ML-r²SCAN gives K3Pu2NpO9 (P-3m1) a hole density of states mass of 6.5 m_e.

ML-r²SCAN gives BiCuO(PO₄) (C2/c) a hole density of states mass of 8.0 m_e.

ML-r²SCAN+U gives the nickel tin fluoride Ni₂Sn₃F₁₀ (P3̄) a hole density of states mass of 7.6 m_e.

ML-r²SCAN predicts that the cesium lithium neodymium oxide CsLiNd₂O₄ (R3̄m) has a hole density of states mass of 7.4 m_e.

ML-r²SCAN+rVV10 predicts that the cesium lead yttrium chloride CsPbYCl₆ (P312) has a hole density of states mass of 12.6 m_e.

ML-r²SCAN+U predicts that the samarium titanium iron oxide Sm₄TiFe₂O₁₀ (Pnma) has a hole density of states mass of 15.9 m_e.

ML-r²SCAN gives LiGaAl4Se8 (P1) a hole density of states mass of 3.62 m_e.

ML-r²SCAN+rVV10 predicts that C₂₀H₂₃Cl₃B₆S₂ (P1) has a hole density of states mass of 7.7 m_e.

ML-r²SCAN+rVV10 gives C₈H₈F₄I₂Ag₂ (P2₁/c) a hole density of states mass of 5.1 m_e.

ML-r²SCAN+U gives the gallium vanadium oxide GaV₃O₆ (C2) a hole density of states mass of 8.2 m_e.

ML-r²SCAN+rVV10 gives GeCl₆ (P1̄) a hole density of states mass of 8.9 m_e.

ML-r²SCAN predicts that NaLaP₄O₁₂ (P2₁/c) has a hole density of states mass of 12.8 m_e.

ML-r²SCAN+U predicts that Ba3RaCo4F20 (P21/c) has a hole density of states mass of 18.5 m_e.

ML-r²SCAN+U predicts that the barium gold oxide Ba₄Au₂O₇ (P2₁/c) has a hole density of states mass of 4.7 m_e.

ML-r²SCAN+rVV10 gives C₄H₅AgN₄O₃ (P2₁) a hole density of states mass of 6.3 m_e.

ML-r²SCAN+rVV10 predicts that N₄₄H₂₆ (P1̄) has a hole density of states mass of 11.4 m_e.